P42/nmc hafnium oxide (100) on R-3m bismuth telluride (0001) by ML-r2SCAN+rVV10 -> interfacial dipole energy 0.18 eV